Machine-learning estimates, not calculations

With ML-predicted hybrid DFT (HSE06), we obtain for an interstitial C atom neighboring a Nb substitutional on Ga (Cᵢ–Nb_{Ga}) in hexagonal gallium(III) nitride (remark: shallow levels aren't counted) a charge-state transition level (−/0) under the CBM of 0.21 eV.

Calculations on an interstitial Na atom neighboring an interstitial H atom (Naᵢ–Hᵢ) in monoclinic zirconium dioxide with ML-estimated hybrid DFT (HSE06) (remark: shallow levels aren't counted) yield a charge-state transition level (0/2+) under the CBM of 1.48 eV.

With estimated hybrid DFT (HSE06), we obtain for an interstitial H atom neighboring an interstitial Cl atom (Hᵢ–Clᵢ) in anatase titania (I4₁/amd) (remark: shallow levels aren't counted) a charge-state transition level (0/+) under the CBM of 0.55 eV.

Calculations on W on Hf's site next to interstitial Ni in monoclinic HfO2 (P21/c) with ML-hybrid DFT (HSE06) (remark: shallow levels aren't counted) yield a charge-state transition level (+/2+) under the CBM of 2.72 eV.

Calculations on interstitial O neighboring a F substitutional on O (Oᵢ–F_{O}) in corundum (aluminum oxide) with estimated hybrid DFT (HSE06) (remark: shallow levels aren't counted) yield a charge-state transition level (3−/−) under the CBM of 0.05 eV.

With ML-predicted hybrid DFT (HSE06), we obtain for Te on O's site next to interstitial O in β-Ga2O3 (C2/m) (remark: shallow levels aren't counted) a charge-state transition level (0/2+) under the CBM of 2.13 eV.

Calculations on Be on C's site next to Ti on C's site in 3C-SiC (F-43m) with ML-predicted hybrid DFT (HSE06) (remark: shallow levels aren't counted) yield a charge-state transition level (0/+) under the CBM of 1.39 eV.

With ML-estimated hybrid DFT (HSE06), we obtain for a P substitutional on Be neighboring a Ba substitutional on Be (P_{Be}–Ba_{Be}) in alpha-beryllia (remark: shallow levels aren't counted) a charge-state transition level (+/3+) under the CBM of 6.32 eV.